Estimates, from a fitted model

ML-estimated lattice constant c [Å]
P6$_{3}$/mmc PdFe$_{0.75}$Mn$_{0.25}$Ga, 5.21
P6$_{3}$ Cl$_{4}$GaI$_{4}$, 10.64
P63/mmc RbSrSb, 9.10
R3 Cu$_{1.82}$Co$_{0.18}$ScSbO$_{6}$, 14.27
R$\bar{3}$c AlInO$_{3}$, 14.13
I41/amd EuAsS4, 9.22
P4/nmm LaP$_{2}$Rh$_{2}$, 9.77
P$\bar{6}$2m Ce$_{0.95}$Tb$_{0.05}$PtPb, 5.37
I4/mmm Co$_{11}$RuSm, 5.34
P63/mmc Mg2Ga3Co, 6.78
hexagonal TbSiPt₄ (P6/mmm, no. 191), 4.749
P$\bar{3}$m1 K$_{3}$S$_{8}$V$_{2}$Yb, 10.28
P6$_{3}$mc LiBr$_{0.72}$I$_{0.28}$, 8.76
R-3m LiDyTe2, 19.30
P-3m1 Tb2Te3, 11.82
P$\bar{4}$c2 Ge$_{3}$Ni$_{2}$, 9.12
P4/mmm AgO$_{2}$Rb, 5.42
I4/mcm BaNd$_{2}$NiS$_{5}$, 12.61
P6$_{3}$ Nd$_{0.2}$La$_{2.8}$NiGaS$_{7}$, 6.11
P6$_{3}$cm In$_{0.85}$Ho$_{0.15}$MnO$_{3}$, 12.22
P42/mnm KGaNiF6, 8.15
R3 CoInSe3, 12.02
R$\bar{3}$m Zn$_{1.5}$Ca$_{0.5}$N, 13.75
R-3m CuCo0.9Sr0.1O2, 18.79